Estimates for ideal, clean interfaces

{"compound": "rhombohedral Y2C(10-14)/grossite CaAl4O7(110) interface", "method": "surrogate r2SCAN+rVV10", "remark": "this method failed a lab check: work of separation", "ideal work of separation [J m-2]": 2.3}
{"compound": "Pm-3m TmMg(110) on Fm-3m Cu(111)", "method": "surrogate r2SCAN+rVV10", "ideal work of separation [J m-2]": 3}
{"compound": "cubic KMnF3(111)/loellingite FeAs2(001) interface", "method": "surrogate r2SCAN+rVV10", "ideal work of separation [J m-2]": 1}
{"compound": "TiSi2(111) [Fddd]/orthorhombic Ag3Sn(001) interface", "method": "surrogate r2SCAN+rVV10", "ideal work of separation [J m-2]": 1.4}
{"compound": "cubic Cu3Au(110)/orthorhombic V3B4(001) interface", "method": "surrogate r2SCAN+rVV10", "ideal work of separation [J m-2]": 3.8}
{"compound": "orthorhombic V2B3(010)/orthorhombic V6Si5(110) interface", "method": "surrogate r2SCAN+rVV10", "ideal work of separation [J m-2]": 4.5}
{"compound": "hexagonal Zr5Al3C(10-10)/cubic ScAl3(110) interface", "method": "surrogate r2SCAN+rVV10", "ideal work of separation [J m-2]": 2.5}
{"compound": "α2-Ti3Al(0001)/rhombohedral MgPSe3(0001) interface", "method": "surrogate r2SCAN+rVV10", "remark": "this method failed a lab check: work of separation", "ideal work of separation [J m-2]": 2.3}
{"compound": "Im-3m V(100) on P63mc KSnAs(10-10)", "method": "surrogate r2SCAN+rVV10", "remark": "this method failed a lab check: work of separation", "ideal work of separation [J m-2]": 2.4}
{"compound": "cubic LaMg(110)/tetragonal CuGaSe2(110) interface", "method": "surrogate r2SCAN+rVV10", "remark": "this method failed a lab check: work of separation", "ideal work of separation [J m-2]": 2}
{"compound": "cubic RhSi(110)/cubic BaS(100) interface", "method": "surrogate r2SCAN+rVV10", "remark": "this method failed a lab check: work of separation", "ideal work of separation [J m-2]": 0.9}
{"compound": "hexagonal LaCu2(10-10)/antifluorite Mg2Si(110) interface", "method": "surrogate r2SCAN+rVV10", "remark": "this method failed a lab check: work of separation", "ideal work of separation [J m-2]": 2.3}
{"compound": "Fm-3m Ir2P(100) on Fm-3m ThSe(100)", "method": "surrogate r2SCAN+rVV10", "ideal work of separation [J m-2]": 3.9}
{"compound": "TiSi2(001) [Cmcm]/tetragonal Nb3Si2(100) interface", "method": "surrogate r2SCAN+rVV10", "ideal work of separation [J m-2]": 4}
{"compound": "tetragonal WSi2(101)/hexagonal Zr(10-10) interface", "method": "surrogate r2SCAN+rVV10", "ideal work of separation [J m-2]": 4.2}
{"compound": "orthorhombic Cu2GeTe3(010)/cubic Co2MnSi(111) interface", "method": "surrogate r2SCAN+rVV10", "ideal work of separation [J m-2]": 2.3}
{"compound": "Ni(111) on WSi2(101) (molybdenum disilicide structure)", "method": "surrogate r2SCAN+rVV10", "remark": "this method has passed no lab check, and failed one on pairs that react", "ideal work of separation [J m-2]": 4.5}
{"compound": "Fm-3m NiSi2(111) on Pm-3m YB6(111)", "method": "surrogate r2SCAN+rVV10", "ideal work of separation [J m-2]": 1.7}
{"compound": "I41/amd MoB(001) on Fm-3m PbS(100)", "method": "surrogate r2SCAN+rVV10", "remark": "this method failed a lab check: work of separation", "ideal work of separation [J m-2]": 1.4}
{"compound": "tetragonal Co2B(110)/α-Ti3AlC2(0001) interface", "method": "surrogate r2SCAN+rVV10", "ideal work of separation [J m-2]": 5.2}
{"compound": "R-3c LaCuO3(11-20) on P-43m Cu3NbS4(110)", "method": "surrogate r2SCAN+rVV10", "remark": "this method failed a lab check: work of separation", "ideal work of separation [J m-2]": 1.4}
{"compound": "La(001) on N-ended TaN(10−12) (tungsten carbide structure)", "method": "surrogate r2SCAN+rVV10", "remark": "this method has passed no lab check, and failed one on pairs that react", "ideal work of separation [J m-2]": 3.3}
{"compound": "Cd(0001) on top of rock salt-structured KBr(110)", "method": "surrogate r2SCAN+rVV10", "remark": "this method failed a lab check: a work of adhesion's change between two substrates", "ideal work of separation [J m-2]": 0.3}
{"compound": "Cmcm Hf3AlN(001) on Fm-3m Ag(111)", "method": "surrogate r2SCAN+rVV10", "ideal work of separation [J m-2]": 2.5}
{"compound": "Fd-3m ZrW2(110) on Pm-3m LaMg(110)", "method": "surrogate r2SCAN+rVV10", "ideal work of separation [J m-2]": 3.1}
{"compound": "orthorhombic TiSi(110)/tetragonal Cr5B3(001) interface", "method": "surrogate r2SCAN+rVV10", "ideal work of separation [J m-2]": 4.7}
{"compound": "tetragonal Ta2Si(101)/cubic ScSe(100) interface", "method": "surrogate r2SCAN+rVV10", "ideal work of separation [J m-2]": 2.1}
{"compound": "cubic BaF2(110)/c-BN(110) interface", "method": "surrogate r2SCAN+rVV10", "ideal work of separation [J m-2]": 0.8}
{"compound": "Pnma BaCu2S2(001) on R-3c Al2O3(0001)", "method": "surrogate r2SCAN+rVV10", "ideal work of separation [J m-2]": 1.3}
{"compound": "Fm-3m ScSb(100) on P63/mmc PtSb(10-10)", "method": "surrogate r2SCAN+rVV10", "ideal work of separation [J m-2]": 0.7}
{"compound": "Be(0001) on top of β-NaFeO2-structured LiGaO2(100)", "method": "surrogate r2SCAN+rVV10", "remark": "this method failed a lab check: a work of adhesion's change between two substrates", "ideal work of separation [J m-2]": 1.8}
{"compound": "hexagonal Ho(10-10)/bcc Nb(110) interface", "method": "surrogate r2SCAN+rVV10", "ideal work of separation [J m-2]": 3.3}